Estimated by a model fitted to DFT

Formula; Symmetry; Case; Method; Result
wurtzite GaN; #186; complex of a Ge-for-Ga substitution and a vanadium interstitial; surrogate HSE06; Eb ((Ge_Ga-vanadium_i)⁰ from Ge_Ga⁺¹ + vanadium_i⁰ + e⁻, energy released on pairing) 0.31 eV
bixbyite In2O3; #206; Mn_In–Fe_i complex; ML-estimated HSE06; Eb (neutral defects, energy released on pairing) 0.42 eV
zinc-blende Si0.5Ge0.5; -; Fe_Si–Sn_Ge complex, ordered arrangement of the alloy atoms; ML-estimated HSE06; Eb (neutral defects, energy released on pairing) 0.15 eV
Y2O3; #206; B diffusing interstitially, bixbyite, q=+1; surrogate r²SCAN; migration barrier 1.44 eV
BN; F-43m; Na on B's site next to O on N's site; ML-HSE06; Eb ((Na_B-O_N)⁺¹ from Na_B⁰ + O_N⁺¹, energy released on pairing) 2.07 eV
Rh; #225; diffusion of the S_Rh-V_Rh complex, fcc; ML-r²SCAN; migration barrier 1.23 eV
MoS2; #194; Ni diffusing interstitially, bulk 2H, q=+1; ML-r²SCAN; migration barrier 0.72 eV
tungstenite (WS2); #194; Ga_W–Y_W complex; estimated HSE06; Eb (neutral defects, energy released on pairing) 0.94 eV